Values estimated by a neural network for possibly hypothetical materials (not first-principles results):

ML-r²SCAN+rVV10 run on Ga0.8In0.12Ta0.08O1.58 glass (remark: a learned potential made the glass) finished: density = 5.79 g/cm³